# Estimates from a network trained on simulations for known or invented materials (not first-principles results)

Within ML-DFT (r2SCAN), amorphous Hf47Al38Ti15 oxide (remark: a learned potential made the glass) is found to have a static relative permittivity εr of 16.3.
melt-quenched amorphous iron-carbon (18 at.% Fe and 82 at.% C, mass density 3.013 g cm⁻³) was studied in ML-DFT (r2SCAN) (remark: a learned potential made the glass), where its static relative permittivity εr equals 13.6.
Within ML-DFT (r2SCAN), melt-quenched amorphous Al₁₈Ga₁₀.₄B₇.₂Y₄.₄O₆₀ (remark: a learned potential made the glass) is found to have a static relative permittivity εr of 9.4.
Within ML-DFT (r2SCAN), amorphous Ge34Ga33Zn33 oxide (remark: a learned potential made the glass) is found to have a static relative permittivity εr of 10.6.
melt-quenched amorphous Si₂₁.₈Ti₁₂.₈O₅₈.₃N₇.₂ was studied in ML-DFT (r2SCAN) (remark: a learned potential made the glass), where its static relative permittivity εr equals 8.3.
melt-quenched amorphous In₂₁.₁Al₁₃.₆Zn₆.₆O₅₈.₇ was studied in ML-DFT (r2SCAN) (remark: a learned potential made the glass), where its static relative permittivity εr equals 13.1.
melt-quenched amorphous Si₂₂.₂Al₁₂.₁Ca₄.₇O₄₈.₈N₁₂.₂ was studied in ML-DFT (r2SCAN) (remark: a learned potential made the glass), where its static relative permittivity εr equals 7.17.
Within ML-DFT (r2SCAN), amorphous Ti90La10 oxide (remark: a learned potential made the glass) is found to have a static relative permittivity εr of 31.9.
melt-quenched amorphous Hf₂₆Ge₄.₅Al₂.₁Ba₁.₇O₆₅.₈ was studied in ML-DFT (r2SCAN) (remark: a learned potential made the glass), where its static relative permittivity εr equals 16.2.
melt-quenched amorphous Si₂₀Y₁₀Li₁₀O₆₀ was studied in ML-DFT (r2SCAN) (remark: a learned potential made the glass), where its static relative permittivity εr equals 8.5.
Within ML-DFT (r2SCAN), amorphous Zr95Al5 oxynitride with 25% N (remark: a learned potential made the glass) is found to have a static relative permittivity εr of 26.6.
melt-quenched amorphous germanium-silicon-tellurium-selenium (19 at.% Ge, 23 at.% Si, 48 at.% Te and 10 at.% Se) was studied in ML-DFT (r2SCAN) (remark: a learned potential made the glass), where its static relative permittivity εr equals 13.6.
melt-quenched amorphous Si₃₉Mg₂.₁O₁₆.₅N₄₂.₄ was studied in ML-DFT (r2SCAN) (remark: a learned potential made the glass), where its static relative permittivity εr equals 7.7.
melt-quenched amorphous germanium-antimony-tellurium-selenium (18 at.% Ge, 10 at.% Sb, 9 at.% Te and 63 at.% Se) was studied in ML-DFT (r2SCAN) (remark: a learned potential made the glass), where its static relative permittivity εr equals 12.4.
melt-quenched amorphous La₁₆.₆Zr₉.₄Nb₈.₇O₆₅.₃ was studied in ML-DFT (r2SCAN) (remark: a learned potential made the glass), where its static relative permittivity εr equals 23.9.
melt-quenched amorphous Y₂₁.₅W₁₁.₆O₆₆.₉ was studied in ML-DFT (r2SCAN) (remark: a learned potential made the glass), where its static relative permittivity εr equals 16.4.
amorphous Ta59Si19Al14Ti8 oxide was studied in ML-DFT (r2SCAN) (remark: a learned potential made the glass), where its static relative permittivity εr equals 12.7.
Within ML-DFT (r2SCAN), amorphous Lu50P39Ge11 oxide (remark: a learned potential made the glass) is found to have a static relative permittivity εr of 9.2.
Within ML-DFT (r2SCAN), amorphous In11Ge8As6Te75 (remark: a learned potential made the glass) is found to have a static relative permittivity εr of 30.9.
amorphous In46Ta39Cu9Ga6 oxide was studied in ML-DFT (r2SCAN) (remark: a learned potential made the glass), where its static relative permittivity εr equals 17.5.
melt-quenched amorphous IGTO (In:Ga:Sn = 57:36:7) was studied in ML-DFT (r2SCAN) (remark: a learned potential made the glass), where its static relative permittivity εr equals 14.6.
Within ML-DFT (r2SCAN), melt-quenched amorphous Hf₂₅.₂La₅.₂Y₄.₅O₆₅ (remark: a learned potential made the glass) is found to have a static relative permittivity εr of 20.1.
amorphous B68Ge32 oxide was studied in ML-DFT (r2SCAN) (remark: a learned potential made the glass), where its static relative permittivity εr equals 4.18.
Within ML-DFT (r2SCAN), amorphous Hf62Si18Zr10Sr10 oxide (remark: a learned potential made the glass) is found to have a static relative permittivity εr of 15.2.
melt-quenched amorphous aluminum-tin-tellurium-selenium (44 at.% Al, 14 at.% Sn, 6 at.% Te and 36 at.% Se) was studied in ML-DFT (r2SCAN) (remark: a learned potential made the glass), where its static relative permittivity εr equals 14.3.
melt-quenched amorphous Ta₁₉.₂Ba₅.₈Si₅.₄Hf₁.₆O₆₇.₉ was studied in ML-DFT (r2SCAN) (remark: a learned potential made the glass), where its static relative permittivity εr equals 14.4.
melt-quenched amorphous Sn₁₆.₁₁W₈.₈₁Zr₄.₅₆Ti₀.₉₁O₆₉.₆ was studied in ML-DFT (r2SCAN) (remark: a learned potential made the glass), where its static relative permittivity εr equals 14.5.
Within ML-DFT (r2SCAN), melt-quenched amorphous silver-tellurium-selenium (60 at.% Ag, 19 at.% Te and 21 at.% Se) (remark: a learned potential made the glass) is found to have a static relative permittivity εr of 22.6.
melt-quenched amorphous Si₁₉.₄B₁₉Al₅.₇O₁₅.₆N₄₀.₂ was studied in ML-DFT (r2SCAN) (remark: a learned potential made the glass), where its static relative permittivity εr equals 6.83.
melt-quenched amorphous magnesium-indium-tellurium-selenium (23 at.% Mg, 16 at.% In, 45 at.% Te and 16 at.% Se) was studied in ML-DFT (r2SCAN) (remark: a learned potential made the glass), where its static relative permittivity εr equals 15.9.
Within ML-DFT (r2SCAN), amorphous Si42La38Sr15Zn5 oxide (remark: a learned potential made the glass) is found to have a static relative permittivity εr of 13.7.
Within ML-DFT (r2SCAN), melt-quenched amorphous La₁₉.₈Si₁₃.₇Zn₄.₆O₆₁.₈ (remark: a learned potential made the glass) is found to have a static relative permittivity εr of 16.1.